Properties predicted by machine learning for possibly hypothetical materials (not first-principles results):

When SrTl(110)/InP(110) is calculated with ML-r2SCAN+rVV10 (remark: this method failed a lab check), the work of separation is 1.33 J/m².
We ran ML-r2SCAN+rVV10 on PtSb(10-10)/Ge4As2Te7(0001) (remark: this method failed a lab check) and found that its work of separation is 0.42 J/m².
When TaGe2(0001)/hexagonal CdS(10-10), coincidence cell 3 is calculated with ML-r2SCAN+rVV10 (remark: this method failed a lab check), the work of separation is 1.15 J/m².
We ran ML-r2SCAN+rVV10 on ZnTe(110)/Cu(100), coincidence cell 4 (remark: this method failed a lab check) and found that its work of separation is 1.39 J/m².
When CaZn2P2(0001)/ZrSe2(0001) is calculated with ML-r2SCAN+rVV10 (remark: this method failed a lab check), the work of separation is 0.48 J/m².
When Al4C3(0001)/Sr2SnS4(010) is calculated with ML-r2SCAN+rVV10 (remark: this method failed a lab check), the work of separation is 0.50 J/m².
We ran ML-r2SCAN+rVV10 on Pm-3m PrMg(110) on Cmcm Sr2Ta2O7(010) (remark: this method failed a lab check) and found that its work of separation is 1.49 J/m².
When BaF2(111)/Ta(110) is calculated with ML-r2SCAN+rVV10 (remark: this method failed a lab check), the work of separation is 1.08 J/m².
When Ru(0001)/Li3Sb(110) is calculated with ML-r2SCAN+rVV10 (remark: this method failed a lab check), the work of separation is 2.24 J/m².
We ran ML-r2SCAN+rVV10 on Im-3m Nb(110) on P-4m2 AlGaSb2(100) [zincblende (110)] (remark: this method failed a lab check) and found that its work of separation is 2.44 J/m².
We ran ML-r2SCAN+rVV10 on Na(110)/Mn3Ga(112) (remark: this method failed a lab check) and found that its work of separation is 1.17 J/m².
When Si(110)/KHoS2(10-11) is calculated with ML-r2SCAN+rVV10 (remark: this method failed a lab check), the work of separation is 0.85 J/m².
We ran ML-r2SCAN+rVV10 on V3Sb(100)/cubic ZnS(111)A, coincidence cell 2 (remark: this method failed a lab check) and found that its work of separation is 2.25 J/m².
We ran ML-r2SCAN+rVV10 on ZrTe2(0001)/Ti2AlN(0001) (remark: this method failed a lab check) and found that its work of separation is 1.98 J/m².
We ran ML-r2SCAN+rVV10 on TbHg(110)/MgSiAs2(110) (remark: this method failed a lab check) and found that its work of separation is 1.85 J/m².
We ran ML-r2SCAN+rVV10 on Bi2O2Se(112)/MgGeN2(100) (remark: this method failed a lab check) and found that its work of separation is 1.40 J/m².
We ran ML-r2SCAN+rVV10 on Ru(0001)/SrS(100) (remark: this method failed a lab check) and found that its work of separation is 1.16 J/m².
We ran ML-r2SCAN+rVV10 on WN(0001)/AgYTe2(001) (remark: this method failed a lab check) and found that its work of separation is 2.12 J/m².
When AlP(110)/Ca4Sb2O(001) is calculated with ML-r2SCAN+rVV10 (remark: this method failed a lab check), the work of separation is 0.56 J/m².
We ran ML-r2SCAN+rVV10 on MgF2(100)/ZnGa2S4(100) (remark: this method failed a lab check) and found that its work of separation is 0.29 J/m².
When TaMoN(001)/GaSb(110) is calculated with ML-r2SCAN+rVV10 (remark: this method failed a lab check), the work of separation is 0.99 J/m².
When Au(111)/La2Sn2O7(100) is calculated with ML-r2SCAN+rVV10 (remark: this method failed a lab check), the work of separation is 0.95 J/m².
We ran ML-r2SCAN+rVV10 on Ag(111)/AlN(0001)A (remark: this method failed a lab check) and found that its work of separation is 1.60 J/m².
When I4/mcm Mo5Si3(110) on Fm-3m Co2MnSn(100) is calculated with ML-r2SCAN+rVV10 (remark: this method failed a lab check), the work of separation is 5.28 J/m².